Estimates, from a fitted model

Table. ML-estimated melting point [K].
phosphorus mononitride (PN) 907
CaSb (Cmcm, no. 63) 1502
BaBe₁₃ 1789
CdMo₃ 1845
Ta₂Zn₄O₉ (P-3c1, no. 165) 1679
K₃Pt₂ 901
La3Ni2Sn7 1370
Pt0.98Sn0.02O2 1490
La3Ga5O12 1933
Tb₂Cu₅Si₇Ni₁₆ 1506
YGePd 1804
Li₂AgMo₂RhS₉ 1002
Ru₂CoSb 1624
LaGd2 (P63/mmc) 1345
LuZn₁₃ 1006
Sr₂Hg 1006